A fitted model's guesses for materials that may not exist (not calculations)

At the ML-r²SCAN+rVV10 level, 2L-ZrNbS₄ (remark: this method failed a lab check) shows a work of separation of 0.33 J/m^2.
According to ML-DFT (PBEsol), Mn₁₀Al₈Fe₅Pd₁₂Au₂ (210) in Pm, #6 has a work function Φ of 4.6 eV.
At the ML-r2SCAN meta-GGA level, non-crystalline Al₁₇.₃Y₁₀Si₉.₂Sr₁.₉O₆₁.₅ (remark: a learned potential made the glass) shows a ΔE_form of -3.3 eV per atom.
At the ML-r2SCAN meta-GGA level, the neutral point defect V_Ga in iron gallium boride Fe₂₀Ga₃B₆ in Fm3̄m, #225 (at the Ga-rich extreme) shows an energy of formation of 1.8 eV.
At the ML-RPBE level, the (001) face of NbW₅Mo₆ intermetallic in Immm, #71 shows a ΔE_H (RPBE) of -0.7 eV.
According to ML-r²SCAN+rVV10, non-crystalline silicon-antimony-selenium (43 at.% Si, 22 at.% Sb and 35 at.% Se) (remark: a learned potential made the glass) has a density of 4.0 g/cm^3.
According to ML-HSE06 hybrid DFT, the cerium zirconium fluoride CeZr₂F₁₁ in Ibam, #72 has an estimated band gap of 4.2 eV.
At the ML-r2SCAN meta-GGA level, TaMn₃Ir₄ intermetallic in P4/mmm, #123 shows a ΔEf of -0.6 eV per atom.
At the ML-r²SCAN+rVV10 level, R-3m Bi2Te2Se(0001) on Fd-3m Ge(111), fit 4 (remark: this method failed a lab check) shows a work of separation of 0.7 J/m^2.
According to ML-r2SCAN meta-GGA, BaMg2Ga2N4 in Cm has a shear modulus of elasticity of 82 GPa.
At the ML-r2SCAN meta-GGA level, CrNi₉Ge₂Sb₃ in P4/mmm, #123 shows an intraband plasma energy at the r2SCAN level of 3.3 eV.
At the ML-r2SCAN meta-GGA level, tungsten disilicide deposited on 4H-SiC(0001) shows an energy per unit interface area of 2.4 J/m^2.
According to ML-r²SCAN+rVV10 with HSE06 band edges, a cubic YIr₂(111) contact to orthorhombic SrCaGe(001) (remark: this method failed a lab check) has a ΦBn of 0.6 eV.
At the ML-r²SCAN+rVV10 level, RbI in Fm-3m (remark: without LO-TO splitting) shows a highest optical phonon frequency at Γ of 105 cm^-1.
At the ML-r2SCAN meta-GGA level, Au2Pb on 6H-SiC(000-1) shows an energy per unit interface area of 1.3 J/m^2.
According to ML-r2SCAN meta-GGA, the palladium hafnium oxide Pd₂HfO₅ in Pm, #6 has a ΔEf of -1.7 eV per atom.